Surrogate-model predictions

cadmium(II) telluride [F4̄3m], vacancy-assisted diffusion of substitutional O on Te sites, zinc-blende, neutral; ML-predicted HSE06 hybrid DFT; migration barrier: 1.86 eV
C [Fd-3m], S migration by the interstitial mechanism, diamond-cubic, charge +1; surrogate r2SCAN meta-GGA; migration barrier: 2.29 eV
tin(IV) oxide [P4₂/mnm], C diffusing interstitially, rutile, +2 charge state; ML-estimated HSE06 hybrid DFT; migration barrier: 1.32 eV
elemental ruthenium [P6₃/mmc], vacancy-assisted diffusion of substitutional Al on Ru sites, hcp; ML-estimated r2SCAN meta-GGA; migration barrier: 2.07 eV
ZnO [P63mc], Ti migration by the interstitial mechanism, wurtzite, charge +2; estimated r2SCAN meta-GGA; migration barrier: 1.1 eV
carborundum [P6₃mc], W diffusing interstitially, 4H, +1 charge state; ML-estimated r2SCAN meta-GGA; migration barrier: 2.44 eV
gallium monoarsenide [F4̄3m], Mg diffusing interstitially, zinc-blende, neutral; ML-r2SCAN meta-GGA; migration barrier: 1.2 eV
AlN [P63mc], O migration by the interstitial mechanism, wurtzite, charge +2; surrogate HSE06 hybrid DFT; migration barrier: 2.35 eV
zirconium oxide [P4₂/nmc], Ge diffusing interstitially, tetragonal, +4 charge state; estimated HSE06 hybrid DFT; migration barrier: 2.36 eV
germanium [Fd3̄m], Ga diffusing interstitially, diamond-cubic, -1 charge state; surrogate r2SCAN meta-GGA; migration barrier: 0.85 eV
TiO2 [I41/amd], Sb migration by the interstitial mechanism, anatase, charge +3; ML-predicted HSE06 hybrid DFT; migration barrier: 1.4 eV
yttrium aluminium garnet [Ia3̄d], C diffusing interstitially, garnet, -2 charge state; surrogate r2SCAN meta-GGA; migration barrier: 1.33 eV
scandium(III) oxide [Ia3̄], Zr diffusing interstitially, bixbyite, neutral; surrogate r2SCAN meta-GGA; migration barrier: 1.88 eV
gallium mononitride [P6₃mc], Cu diffusing interstitially, wurtzite, +2 charge state; estimated r2SCAN meta-GGA; migration barrier: 0.82 eV
Si3N4 [P63/m], Zr migration by the interstitial mechanism, β-phase, charge 0; surrogate r2SCAN meta-GGA; migration barrier: 0.53 eV
ordered Si₀.₅Ge₀.₅ [F4̄3m], Nb diffusing interstitially, ordered zinc-blende, +1 charge state; surrogate r2SCAN meta-GGA; migration barrier: 1.82 eV
beryllium monoxide [P6₃mc], Nb diffusing interstitially, wurtzite, neutral; surrogate r2SCAN meta-GGA; migration barrier: 1.77 eV
hafnium dioxide [P2₁/c], Pd diffusing interstitially, monoclinic, neutral; ML-estimated r2SCAN meta-GGA; migration barrier: 2.37 eV
GeO2 [P3121], Co migration by the interstitial mechanism, α-quartz, charge +1; surrogate r2SCAN meta-GGA; migration barrier: 0.31 eV
MgO [Fm-3m], Cu migration by the interstitial mechanism, rock-salt, charge +2; ML-predicted r2SCAN meta-GGA; migration barrier: 0.71 eV
disilicon dinitride oxide [Cmc2₁], Zr diffusing interstitially, orthorhombic, neutral; ML-estimated HSE06 hybrid DFT; migration barrier: 1 eV
NiSi2 [Fm-3m], Ge migration by the vacancy mechanism, fluorite-type, on Si's site, paired with a vacancy of Si; estimated r2SCAN meta-GGA; migration barrier: 1.57 eV
ZnS [F-43m], Ru migration by the interstitial mechanism, zinc-blende, charge +2; ML-r2SCAN meta-GGA; migration barrier: 1.2 eV
silicon(IV) oxide [P3₂21], H diffusing interstitially, α-quartz, -1 charge state; ML-estimated HSE06 hybrid DFT; migration barrier: 0.85 eV
dicopper oxide [Pn3̄m], Al diffusing interstitially, cuprite, +3 charge state; estimated r2SCAN meta-GGA; migration barrier: 0.74 eV
lithium metatantalate [R3c], In diffusing interstitially, rhombohedral, +3 charge state; estimated r2SCAN meta-GGA; migration barrier: 2.47 eV
gallium(III) antimonide [F4̄3m], Pt diffusing interstitially, zinc-blende, neutral; surrogate r2SCAN meta-GGA; migration barrier: 0.51 eV
GaP [F-43m], vanadium migration by the interstitial mechanism, zinc-blende, charge +2; ML-r2SCAN meta-GGA; migration barrier: 1.46 eV
Ga2O3 [C2/m], Ta migration by the interstitial mechanism, β-phase, charge +1; ML-predicted r2SCAN meta-GGA; migration barrier: 1.31 eV
zinc monoselenide [F4̄3m], vacancy-assisted diffusion of substitutional S on Se sites, zinc-blende, neutral; estimated r2SCAN meta-GGA; migration barrier: 2.25 eV
InP [F-43m], He migration by the interstitial mechanism, zinc-blende, charge 0; ML-predicted r2SCAN meta-GGA; migration barrier: 0.82 eV
ZrSiO4 [I41/amd], Te migration by the interstitial mechanism, zircon-type, charge 0; estimated r2SCAN meta-GGA; migration barrier: 0.25 eV